1. amorphous Si73Al20La7 oxynitride with 36% N: ML-DFT-HSE06 (remark: a learned potential made the glass) estimated gap with tail states 4.46 eV
2. a-Se0.46As0.39Sb0.15: ML-r2SCAN+D3 (remark: a learned potential made the glass) estimated band gap excluding tail states 1.50 eV
3. a-Si0.66Sc0.19Ti0.15Ox: ML-DFT-r2SCAN (remark: a learned potential made the glass) estimated gap with tail states 3.39 eV
4. a-S0.65Ge0.14Ga0.11Si0.1: ML-r2SCAN+D3 (remark: a learned potential made the glass) estimated band gap excluding tail states 2.26 eV
5. a-Ge0.86Ta0.14Ox: ML-DFT-r2SCAN (remark: a learned potential made the glass) estimated gap with tail states 3.88 eV
6. amorphous Sb41Ge18S39Se2: ML-r2SCAN+D3 (remark: a learned potential made the glass) estimated band gap excluding tail states 1.31 eV
7. a-As0.34Se0.3Si0.19Ge0.17: ML-r2SCAN+D3 (remark: a learned potential made the glass) estimated band gap excluding tail states 1.48 eV
8. amorphous S56Y37Al7 oxynitride with 39% N: ML-DFT-HSE06 (remark: a learned potential made the glass) estimated gap with tail states 4.14 eV
9. amorphous silicon yttrium titanium oxynitride (Si0.51Y0.39Ti0.1O0.921N0.589): ML-DFT-r2SCAN (remark: a learned potential made the glass) estimated gap with tail states 2.43 eV
10. amorphous Al49As37Sc14 oxide: ML-DFT-HSE06 (remark: a learned potential made the glass) estimated gap with tail states 4.98 eV
11. amorphous Al oxynitride with 28% N: ML-DFT-HSE06 (remark: a learned potential made the glass) estimated gap with tail states 3.94 eV
12. amorphous silicon lanthanum yttrium oxynitride (Si0.81La0.13Y0.06O0.953N0.635): ML-DFT-r2SCAN (remark: a learned potential made the glass) estimated gap with tail states 3.32 eV
13. a-Al0.76Ta0.2Sc0.04Ox: ML-DFT-r2SCAN (remark: a learned potential made the glass) estimated gap with tail states 3.95 eV
14. a-Al0.95Ta0.05Ox: ML-DFT-r2SCAN (remark: a learned potential made the glass) estimated gap with tail states 4.11 eV
15. a-Se0.66Ge0.22Si0.12: ML-r2SCAN+D3 (remark: a learned potential made the glass) estimated band gap excluding tail states 1.80 eV
16. amorphous As45La31Ta24 oxide: ML-DFT-HSE06 (remark: a learned potential made the glass) estimated gap with tail states 4.94 eV